Surrogate-model predictions

P-43m Cu3TaS4(100) on P-4m2 AlInP2(001) [zincblende (100)]; estimated r2SCAN+rVV10; work of separation 1.2 J/m²
scandium trialuminide (110)/YPd₃(110) interface; estimated r2SCAN+rVV10; work of separation 4.4 J/m²
Im-3m Na(100) on P63/mmc Ti(10-11); estimated r2SCAN+rVV10; work of separation 1.1 J/m²
cadmium(0001)/4H silicon carbide (0001)B interface; estimated r2SCAN+rVV10 (remark: this method failed a lab check: work of separation); work of separation 2.1 J/m²
magnesium orthosilicate (010)/zinc oxide (101̄0) interface; estimated r2SCAN+rVV10; work of separation 1.7 J/m²
sodium telluride (110)/RbYS₂(101̄4) interface; estimated r2SCAN+rVV10; work of separation 0.3 J/m²
Pd₂Ge(101̄0)/Nb₄N₅(100) interface; estimated r2SCAN+rVV10; work of separation 2.3 J/m²
hafnium carbide (100)/δ-NbN(100) interface; estimated r2SCAN+rVV10; work of separation 4 J/m²
AlB2-type yttrium disilicide (101̄1)/monoclinic molybdenum dioxide (101̄) interface; estimated r2SCAN+rVV10; work of separation 1.5 J/m²
hexagonal molybdenum disulfide (0001)/LaCuO₂(011̄2) interface; estimated r2SCAN+rVV10; work of separation 0.4 J/m²
LiC(101)/lithium bromide (100) interface; estimated r2SCAN+rVV10; work of separation 0.4 J/m²
Nb(110) on LaPO4(001) (monazite structure); estimated r2SCAN+rVV10 (remark: this method failed a lab check: a work of adhesion's change between two substrates); work of separation 1.2 J/m²